Estimated by a model fitted to DFT

* monoclinic Ga2O3, Fe-Te pair (Fe_{Ga}–Te_{O}): ML-estimated HSE06 hybrid DFT binding energy of the complex (> 0 is attractive) for Fe_{Ga}^0 + Te_{O}^+ -> (Fe_{Ga}–Te_{O})^+ 0.54 eV
* sinoite (Si2N2O), O-vacancy pair (O_{Si}–V_{Si}): ML-predicted HSE06 hybrid DFT (remark: shallow levels aren't counted) (4-/5-) transition level above the valence band 6.09 eV
* 4H-SiC (P63mc, hexagonal), Zn-Co pair (Zn_{C}–Co_{i}): estimated HSE06 hybrid DFT binding energy of the complex (> 0 is attractive) for Zn_{C}^- + Co_{i}^+ -> (Zn_{C}–Co_{i})^0 1.91 eV
* Si, P-Fe pair (P_{Si}–Fe_{i}): ML-predicted HSE06 hybrid DFT binding energy of the complex (> 0 is attractive) for P_{Si}^+ + Fe_{i}^+ -> (P_{Si}–Fe_{i})^2+ -0.47 eV
* β-Si3N4, C-Zr pair (C_{N}–Zr_{Si}): surrogate HSE06 hybrid DFT binding energy of the complex (> 0 is attractive) for C_{N}^- + Zr_{Si}^- -> (C_{N}–Zr_{Si})^2- -1.01 eV
* hafnon (HfSiO4), K-Zn pair (K_{Si}–Zn_{Si}): estimated HSE06 hybrid DFT (remark: shallow levels aren't counted) (3-/4-) transition level below the conduction band 3.83 eV
* ZrSiO4 (I41/amd, tetragonal), O-vacancy-assisted migration of O-site C, zircon-type, neutral charge state: ML-estimated r2SCAN meta-GGA migration barrier 2.25 eV
* 2H-WSe2 (P63/mmc, hexagonal), Re-Fe pair (Re_{W}–Fe_{i}): ML-estimated HSE06 hybrid DFT binding energy of the complex (> 0 is attractive) for Re_{W}^+ + Fe_{i}^+ -> (Re_{W}–Fe_{i})^2+ -0.36 eV
* C (Fd-3m, cubic), As-Cu pair (As_{C}–Cu_{C}): ML-HSE06 hybrid DFT binding energy of the complex (> 0 is attractive) for As_{C}^+ + Cu_{C}^3- -> (As_{C}–Cu_{C})^2- 3.57 eV
* GaN, F-vacancy pair (F_{N}–V_{N}): ML-HSE06 hybrid DFT (remark: shallow levels aren't counted) (+/0) donor level above the valence band 2.98 eV
* zinc-blende GaSb (F-43m), Mg on Ga's site next to Se on Sb's site: ML-predicted HSE06 hybrid DFT binding energy of the complex (> 0 is attractive) for Mg_{Ga}^- + Se_{Sb}^+ -> (Mg_{Ga}–Se_{Sb})^0 0.71 eV
* MgO, Mn-N pair (Mn_{Mg}–N_{i}): ML-HSE06 hybrid DFT (remark: shallow levels aren't counted) (3+/2+) triple donor level below the conduction band 6.01 eV
* cubic BAs, Mg-C pair (Mg_{B}–C_{i}): estimated HSE06 hybrid DFT (remark: shallow levels aren't counted) (+/-) transition level above the valence band 0.76 eV
* zincblende Si0.5Ge0.5 (F-43m, cubic), P-C pair (P_{Si}–C_{i}), ordered alloy: ML-estimated HSE06 hybrid DFT (remark: shallow levels aren't counted) (0/-) acceptor level above the valence band 0.63 eV
* cubic Y2O3, P-O pair (P_{Y}–O_{i}): ML-HSE06 hybrid DFT (remark: shallow levels aren't counted) (3+/2+) triple donor level above the valence band 0.38 eV
* WS2 (P63/mmc, hexagonal), Cr diffusing interstitially, bulk 2H, neutral charge state: estimated r2SCAN meta-GGA migration barrier 1.07 eV